Machine-learning estimates, not calculations

{"compound": "4H-SiC", "space_group": "P63mc", "system": "interstitial Cl next to interstitial Mn", "method": "ML-predicted HSE06", "association energy for Cl_i(+1) + Mn_i(+1) → Cl_i–Mn_i(+2) [eV]": 0.67}
{"compound": "monoclinic ZrO2", "space_group": "P21/c", "system": "C on O's site next to Zn on Zr's site", "method": "ML-HSE06", "neutral-state association energy [eV]": 5.88}
{"compound": "wurtzite GaN", "system": "silver on the gallium site next to a zinc atom occupying a gallium site", "method": "ML-predicted HSE06", "binding energy associated with Ag_Ga(-2) + Zn_Ga(-1) → Ag_Ga–Zn_Ga(-3) [eV]": -0.91}
{"compound": "silicon", "system": "Sb_Si-Fe_i complex", "method": "surrogate HSE06", "binding energy at E_F = the conduction band's bottom [eV]": 0}
{"compound": "β-Ga2O3", "system": "first-neighbour pair formed by a single Be interstitial and W substituting for Ga", "method": "estimated HSE06", "binding energy (attraction positive) for W_Ga(+3) + Be_i(+2) → W_Ga–Be_i(+5) [eV]": -1.76}
{"compound": "orthorhombic Si2N2O", "system": "As_O-Na_i pair", "method": "estimated HSE06", "stabilization energy of the pair in As_O(0) + Na_i(+1) → As_O–Na_i(+1) [eV]": 0.39}
{"compound": "α-Al2O3", "system": "first-neighbour pair formed by the F-on-O substitution and the B_Al substitutional defect", "method": "ML-predicted HSE06", "binding energy in the neutral charge state [eV]": 1.93}
{"compound": "zinc-blende GaSb", "space_group": "F-43m", "system": "nearest-neighbor pair of a manganese interstitial and a Be_Ga substitution", "method": "ML-HSE06", "binding energy, neutral complex from neutral partners [eV]": 0.94}